A fitted model's guesses for materials that may not exist (not simulated directly):

[ML-r2SCAN+rVV10] Rb3TaPo2S2 (Fmm2, no. 42): bulk modulus = 15.8 GPa
[ML-r2SCAN+rVV10] Au (111) on WC-terminated W2C (110) (remark: this method failed a lab check): work of separation = 2.93 J/m²